According to ML-r2SCAN+rVV10 shifted to the HSE06 gap, C7H3OBrF2 [P-1] has a RI (long-wavelength limit) of 1.80. According to ML-r2SCAN shifted to the HSE06 gap, Zr2AgAtO6 [P1] has a RI (long-wavelength limit) of 2.22. At the ML-r2SCAN+rVV10 shifted to the HSE06 gap level, CoN2F2 [P-3m1] shows a RI (long-wavelength limit) of 1.458. At the ML-r2SCAN+U shifted to the HSE06 gap level, RaCrSn(PO4)3 [R-3] shows a RI (long-wavelength limit) of 1.69. At the ML-r2SCAN+U shifted to the HSE06 gap level, CoGaF5 [Immm] shows a RI (long-wavelength limit) of 1.474. According to ML-r2SCAN shifted to the HSE06 gap, monoclinic fergusonite-type holmium niobate has a RI (long-wavelength limit) of 2.10. At the ML-r2SCAN+rVV10 shifted to the HSE06 gap level, AuAl5Se8 [P-42m] shows a RI (long-wavelength limit) of 2.48. According to ML-r2SCAN shifted to the HSE06 gap, ZnInRhO4 [Imma] has a RI (long-wavelength limit) of 2.18.